Please note that all values here are machine-learned estimates of the indicated method's results, not actual calculations or measurements. Some random noise has been added.

The estimated HSE06 value of the neutral-pair binding energy for substitutional Te on the P site and Nb at an interstitial site side by side in zinc-blende GaP is 0.33 eV.
The estimated HSE06 data give the association energy (energy released on pairing, with all species neutral) for the Sb-on-O substitution next to the F_O substitutional defect in SnO (P4/nmm) as 0.7 eV.
The value we adopt for the estimated HSE06 pair binding strength (energy by which the neutral pair lies below its separate neutral constituents) of N on the O sublattice adjacent to an interstitial Au atom in Ga2O3 (C2/m) is 1.1 eV.
When the 1NN complex of interstitial Au with the Cl_i defect in wurtzite AlN is treated with estimated HSE06, the defect-pair binding energy (all species neutral, positive for attraction) is 1.2 eV.
The entry for the Al_Zn substitutional defect immediately neighbouring an extra Cu atom between lattice sites in zinc-blende ZnTe (remark: all defects neutral) records the estimated HSE06 pair binding energy as 0.33 eV.
Modelling Se substituting for As with P on the In sublattice as its nearest neighbour in InGaAs2 (P-4m2) with estimated HSE06, one finds that the neutral-pair binding energy (positive when the pair is more stable than its separate neutral parts) is 0.70 eV.
What does estimated HSE06 give for the pair stabilization energy (energy saved by combining two neutral defects into a neutral complex) of the Re_Mo substitutional defect and substitutional As on the S site on neighbouring sites in bulk 2H-MoS2? 0.6 eV.
Estimated binding energy (energy released when two neutral defects form a neutral pair) for the nearest-neighbour configuration of the Cd_Sn substitutional defect and the As-on-O substitution in SnO2 (estimated HSE06): 3.5 eV.
For interstitial O adjacent to a single Cu interstitial in zinc-blende ZnS (remark: all defects neutral), we find the estimated HSE06 defect-pair binding energy to be 2.2 eV.
In estimated HSE06, the pair binding strength (energy by which the neutral pair lies below its separate neutral constituents) associated with substitutional Y on the Si site and the Ni_Si substitutional defect on neighbouring sites in 3C-SiC is 1.0 eV.
For reference, the estimated HSE06 pair stabilization energy (energy saved by combining two neutral defects into a neutral complex) for a vacant S site paired with the Sb-on-S substitution at nearest-neighbour distance in ZnS is 2.9 eV.
This section concerns the Cd-on-Si substitution with As substituting for O as its nearest neighbour in Si2N2O (Cmc21), whose neutral-state binding energy in estimated HSE06 is 3.13 eV.
Turning to a defect pair in rutile GeO2 with one Au atom in place of a host Ge atom next to a single F interstitial (remark: all defects neutral), the estimated HSE06 pairwise binding energy amounts to 1.61 eV.
In the case of substitutional F on the N site directly beside the O_i defect in bulk hexagonal BN, the binding energy (separated minus paired, all defects neutral) from estimated HSE06 is 8.41 eV.
According to estimated HSE06, the neutral binding energy (referenced to the two isolated neutral defects, positive if pairing is favoured) for the nearest-neighbour configuration of a vacant Ge site and a single Na atom replacing Ge in rutile GeO2 equals about -0.6 eV.
